Estimates, from a fitted model

For each compound: ML-estimated average volume per atom [Å³ per atom]; ML-estimated enthalpy of formation [eV/atom]
LiV4S8ClO24, 13.9 -1.67
ordered Na1.5K1.5InBr6, 33 -1.57
CsMnPO5, 15.5 -2.33
Na5GeP3, 23 -0.51
P63/m LuTi2Ag3O7, 12.9 -2.29
LuFe3B2, 11.3 -0.41
Sr4FeSi12, 19.8 -0.34
MgH5C5IN3O2, 13.2 -0.39
Co2H2Mn2O11S2, 11.0 -1.61
Fe2Hf4N, 15.8 -0.69
Cu2TeS3, 19.8 -0.19
GdMn2Ge1.7O0.3, 17.2 -0.76
CaGaCH, 13.6 -0.38
SrCrTiP3O12, 12.6 -2.80
BaLiP2H10C4O7, 10.8 -1.22
Li2Ni3B, 10.8 -0.22
GdPb2.95Si0.05, 28 -0.46
Cmcm As2AgO6, 11.1 -1.11
H7Pt5I2N2ClO, 15.1 -0.28
La2BeO4, 13.2 -3.54
Ti5P3, 14.8 -1.22
Cs2K2SeO5, 21 -1.69
EuSnPt, 23 -0.98
LiH7C5Cl2In4, 15.0 -0.15
K2HfPbS4, 26 -1.43
O0.05C0.95, 8.7 -0.05
Na2TlBiF6, 16.1 -2.45
BaIn4O7, 14.0 -2.11
KYO2, 15.9 -3.09
Ce3InC0.7939Hf0.1401N0.025, 27 -0.54
InAs0.69P0.31, 27 -0.32
AgAsH8Si2Na2F6, 11.5 -1.40